ML estimates for possibly hypothetical materials.

Calculations on ordered Cs0.25K0.75GaI3Cl (P-1) with ML-r²SCAN+rVV10 yield an estimated a_V (lowest direct gap) of 1.1 eV.